Crystal & Space group & Case & Method & Remark & Result \\
\hline
Hf2RhGa3 & Immm & - & ML-DFT-HSE06 & - & estimated band gap 0.00 eV \\
ordered Zr0.5Hf0.5Rh & Fm-3m, no. 225 & (111) face & ML-DFT-r2SCAN & - & surface energy γ 1.79 J/m^2 \\
MnS7Sc4 & Cm, no. 8 & missing Sc atom, defect formation energy minimized over growth conditions & ML-r²SCAN+rVV10 with HSE06 band edges & further charges may be stable & defect formation energy with E_F halfway between the VBM and CBM 0.87 eV \\
HfMn9Te2 & P4/mmm, no. 123 & - & ML-DFT-r2SCAN & - & elastic shear modulus 37.4 GPa \\